{"formula": "Sc20Al16Ir3Ru", "sg": "Cm", "xc": "ML-r²SCAN", "S-wave velocity VS [km/s]": 3.49}
{"formula": "Cu6DySr2W", "sg": "I4mm", "xc": "ML-r²SCAN", "S-wave velocity VS [km/s]": 1.90}
{"formula": "Ba3N6W2", "sg": "I4/mmm", "xc": "ML-r²SCAN", "S-wave velocity VS [km/s]": 2.63}
{"formula": "La2Al2Sn", "sg": "Cmcm", "xc": "ML-r²SCAN", "S-wave velocity VS [km/s]": 2.75}
{"formula": "AuBi2Pd9", "sg": "P4/mmm", "xc": "ML-r²SCAN", "S-wave velocity VS [km/s]": 1.73}
{"formula": "Ca3MgZn8", "sg": "R3m", "xc": "ML-r²SCAN", "S-wave velocity VS [km/s]": 2.45}
{"formula": "Ir4ScSn6", "sg": "Cmm2", "xc": "ML-r²SCAN", "S-wave velocity VS [km/s]": 2.22}
{"formula": "AlGa2Zr3", "sg": "Fmm2", "xc": "ML-r²SCAN", "S-wave velocity VS [km/s]": 3.42}
{"formula": "AgTlO2", "sg": "R-3m", "xc": "ML-r²SCAN", "S-wave velocity VS [km/s]": 1.39}
{"formula": "AlCoRh2RuY2", "sg": "P1", "xc": "ML-r²SCAN", "S-wave velocity VS [km/s]": 2.45}
{"formula": "Mn2PtZr3", "sg": "P4/mmm", "xc": "ML-r²SCAN", "S-wave velocity VS [km/s]": 2.04}
{"formula": "Ba4YHf6Fe2", "sg": "Fmm2", "xc": "ML-r²SCAN", "S-wave velocity VS [km/s]": 1.45}